Machine-learning estimates, not calculations

compound, theory, remark, work of separation [J/m²]
Fm-3m Pt(111) on Pm-3m MgAu(111), ML-estimated r2SCAN+rVV10, -, 2.92
CuGaSe2(110) on top of Bi2Al4O9(100), ML-estimated r2SCAN+rVV10, -, 0.5
BaSiO3(001) on top of KErS2(10-14), ML-estimated r2SCAN+rVV10, -, 0.54
Sr(111) coating on CaO(001) (rock salt structure), ML-estimated r2SCAN+rVV10, this method failed a lab check: a work of adhesion's change between two substrates, 0.36